At the ML-r²SCAN+rVV10 with HSE06 band edges level, the R-3c GaBO3(10-11)/R-3c Al2O3(11-23) heterointerface shows a valence offset (film less substrate) of -0.73 eV.